{"compound": "Na₂KAlH₆", "space_group": "Fm-3m", "method": "ML-HSE06", "normal-incidence reflectance below the band gap": 0.070}
{"compound": "BaThN₂", "space_group": "R-3m", "method": "ML-r2SCAN", "normal-incidence reflectance below the band gap": 0.230}
{"compound": "SrSnTaO₅", "space_group": "C2/c", "method": "ML-HSE06", "normal-incidence reflectance below the band gap": 0.123}
{"compound": "BaSrAu₂S₂F₂", "space_group": "P4mm", "method": "ML-HSE06", "normal-incidence reflectance below the band gap": 0.150}